Ga5Rh (space group C2/m) by ML-r2SCAN => formation enthalpy -0.3 eV per atom
ZrSi3 (space group Cmcm) by ML-r2SCAN => ω_p 4.0 eV
PoO2 (space group Fm-3m), interstitial Li by ML-r2SCAN with HSE06 band edges (remark: further charges may be stable) => transition level ε(+/0) measured from the VBM 2.5 eV
InGaAs2(001)/LaGa2 interface by ML-r2SCAN => interfacial energy γ -0.1 J/m^2
H2Si2O3 (space group Ccc2) by ML-r2SCAN => bulk modulus 14 GPa
a-Ta0.6Ga0.4O2.1 gate dielectric on 4H-SiC by ML-r2SCAN with hybrid band edges (remark: a learned potential made the glass; this method failed a lab check) => conduction band lineup (Ta0.6Ga0.4O2.1 measured from 4H-SiC) 0.5 eV
orthorhombic Bi2TeO5(100) grown on tetragonal BPO4(100) by ML-r2SCAN+rVV10 with HSE06 band edges => valence band lineup (Bi2TeO5 measured from BPO4) 4.5 eV
Mo(110) on TiSi2(111) (C49 structure) by ML-r2SCAN+rVV10 (remark: this method failed a lab check) => separation work 4.2 J/m^2
Ba3CaS4 (space group Cmmm) by ML-r2SCAN+rVV10 (remark: without LO-TO splitting) => maximum zone-center phonon frequency (no LO-TO splitting) 251 cm^-1
HfBi (space group P213) by ML-r2SCAN => ω_p 4.0 eV
VAs2 (space group C2/m), (001)-oriented surface by ML-RPBE => O adsorption energy (RPBE) 0.2 eV
HfMg3O5 (space group P-1), (010)-oriented surface by an ML model of the study of adsorption in HSE06 (starting from r2SCAN's structures) => ΔE_ads(OH) at the HSE06 level 1.4 eV
Zn12Mg3SrS16 (space group I-43m) by ML-HSE06 => predicted band gap 3.4 eV
Al3S (space group P63/mmc), (10-10)-oriented surface by ML-r2SCAN => WF 4.0 eV
Zn4PdLa5 (space group P4/mmm), (109)-oriented surface by ML-r2SCAN => surface energy per unit area 0.9 J/m^2
ZnMg2O3 (space group P-3m1), Al substitutional on Zn by ML-HSE06 (remark: further charges may be stable) => transition level ε(+/0) measured from the VBM 5.0 eV